The following values are all machine-learning estimates of the named functional's results, rather than calculations or measurements. Some random noise has been added.

If you need the complex binding energy (sum of the two neutral formation energies minus that of the neutral pair) for germanium containing the Mn_i defect and an interstitial vanadium atom as nearest neighbours, ML-estimated HSE06 gives 2.4 eV.
For reference, the ML-estimated r2SCAN interfacial segregation energy for interstitial Mn at the Si(110) face beneath a layer of Y2Au (remark: an idealized interface) is -2.1 eV.
ML-estimated HSE06 sequential binding energy (energy with which the preformed neutral cluster holds one further neutral interstitial) for the complex formed when an extra vanadium atom between lattice sites joins a vacancy decorated with three Se on adjacent substitutional sites in silicon: 1.09 eV.
In the case of an interstitial Cu atom next to a single vanadium atom replacing Sn in rutile SnO2 (remark: all defects neutral), the binding energy from ML-estimated HSE06 is about 0.83 eV.
For reference, the ML-estimated r2SCAN relaxed work of separation (cost per unit area of detaching the film, with the impurity on the more favourable face) for Pb(111) bonded to Nb-ended aluminium diboride-type NbB2(0001) with F at an areal density of 5.3 nm^-2 in between (remark: not checked against measurements) is 1.0 J/m².
What does ML-estimated HSE06 give for the neutral-state binding energy of the Ba_Ga substitutional defect with an extra H atom between lattice sites as its nearest neighbour in Ga2O3? 4.5 eV.
For rock salt-type BaO(110) covered first with 5.2 atoms/nm² of O and then with Ta(110) (remark: not checked against measurements), ML-estimated r2SCAN gives the work of separation as 1.1 J/m².
